Hf2Ni9Ge (R3m) | ML-r2SCAN meta-GGA | shear modulus 88 GPa